{"compound": "amorphous Si0.87Y0.13O0.83N0.736", "method": "ML-r²SCAN with HSE06's shift", "remark": "a learned potential made the glass; this method failed a lab check", "estimated band gap energy by the Tauc method [eV]": 4.9}
{"compound": "Ge0.96875Si0.03125/Ge0.65625Si0.34375, (001) orientation, at the in-plane lattice constant of Si", "method": "ML-HSE06 with spin–orbit coupling", "remark": "this method failed a lab check", "valence band step from the second layer to the first layer [eV]": 0.3}
{"compound": "Cu2CdSnSe3S", "space_group": "Cm", "system": "iron substitutional on tin", "method": "ML-hybrid DFT (HSE06)", "remark": "further charges may be stable", "(+/0) level relative to the valence band maximum [eV]": 0.0}
{"compound": "LaNi4Cu", "space_group": "P-6m2", "system": "(20-21) face", "method": "ML-DFT (PBEsol)", "surface energy per unit area [J m⁻²]": 1.9}